These calculated values have been blurred a little, so none is exact.

Property: binding energy of the complex for Al_Y′ + Va_O′ → (Al_Y-Va_O)′′ (positive means attraction); system: the vacancy–Al complex (Va_O–Al_Y) in cubic yttrium oxide (Ia-3, #206); approximate PBE0 value: 0.65 eV.
Evaluating the binding energy of the complex for E_F = E_v + E_g/2 (positive means attraction) for the N–N complex (N_Si–N_Si) in diamond cubic silicon with approximate HSE06 hybrid DFT gives about 3.16 eV.
Checked the approximate HSE06 hybrid DFT binding energy of the complex for Be_Al^× + Hf_Al^• → (Be_Al-Hf_Al)^• (positive means attraction) for the Hf–Be complex (Hf_Al–Be_Al) in wurtzite aluminum nitride and got about 0.16 eV.
Turning to the Cu–C complex (Cu_i–C_O) in low quartz (silica), the approximate HSE06 hybrid DFT binding energy of the complex for E_F = E_v + E_g/2 (positive means attraction) amounts to 1.6 eV.
For the Se–Bi complex (Se_Si–Bi_Si) in diamond cubic silicon (Fd-3m, #227), the binding energy of the complex for n-type limit, E_F = E_c (positive means attraction) at the approximate HSE06 hybrid DFT level of theory is 1.34 eV.
The approximate HSE06 hybrid DFT value of the binding energy of the complex for n-type limit, E_F = E_c (positive means attraction) for the Ti–Mg complex (Ti_Al–Mg_Al) in corundum (alumina) is about -0.45 eV.
[approximate HSE06 hybrid DFT] The binding energy of the complex for n-type limit, E_F = E_c (positive means attraction) for the Nb–Al complex (Nb_Sn–Al_Sn) in rutile tin dioxide (P4_2/mnm, #136) is 0.50 eV.
With approximate HSE06 hybrid DFT, the binding energy of the complex for C_O^• + S_O^× → (C_O-S_O)^• (positive means attraction) for the S–C complex (S_O–C_O) in alpha-quartz silica is 2.69 eV.
For the binding energy of the complex for E_F = E_v + E_g/2 (positive means attraction) of the C–Sb complex (C_i–Sb_Si) in diamond cubic silicon (Fd-3m, #227), approximate HSE06 hybrid DFT yields about 0.54 eV.
In the case of the vacancy–C complex (Va_Al–C_Al) in corundum (alumina) (remark: v_Al(+2) can rearrange into a lower defect; the host may rearrange around v_Al(+2); v_Al can rearrange into a lower defect), the binding energy of the complex for C_Al^• + Va_Al^•• → (C_Al-Va_Al)^••• (positive means attraction) from approximate HSE06 hybrid DFT is about 0.7 eV.
Approximate HSE06 hybrid DFT | Pt on Si's site next to S on Si's site in diamond cubic Si (Fd-3m) | binding energy of the complex for Pt_Si′ + S_Si^× + e⁻ → (Pt_Si-S_Si)′′ (positive means attraction) | about 1.45 eV
The table lists the approximate PBE0 binding energy of the complex for La_Zr′ + La_Zr^× → (La_Zr-La_Zr)′ (positive means attraction) for the La–La complex (La_Zr–La_Zr) in zirconium silicate (ZrSiO4) (I4_1/amd, #141) as about -0.1 eV.
The approximate PBE0 value of the binding energy of the complex for Va_Hf^× + H_i^• → (Va_Hf-H_i)^• (positive means attraction) for the H–vacancy complex (H_i–Va_Hf) in hafnon (hafnium silicate) (remark: the host may rearrange around v_Hf–H_i(+1)) is 1.90 eV.
For Sn on Si's site next to interstitial F in alpha-quartz SiO2 (P3221) (remark: Sn_Si–F_i(+1) can rearrange into a lower defect; Sn_Si–F_i can rearrange into a lower defect; the host may rearrange around Sn_Si–F_i(+1); F_i(+1) can rearrange into a lower defect; F_i can rearrange into a lower defect), the approximate HSE06 hybrid DFT binding energy of the complex for Sn_Si^× + F_i^• → (Sn_Si-F_i)^• (positive means attraction) is about 0.56 eV.
If approximate HSE06 hybrid DFT is used for Mg on Al's site next to Si on Al's site in rhombohedral LaAlO3 (R-3c), the resulting binding energy of the complex for p-type limit, E_F = E_v (positive means attraction) is about -0.4 eV.
Entry for the Mg–Hf complex (Mg_Al–Hf_Al) in 2H-aluminum nitride: approximate r2SCAN meta-GGA binding energy of the complex for Hf_Al^× + Mg_Al′ → (Hf_Al-Mg_Al)′ (positive means attraction) = about 0.21 eV.
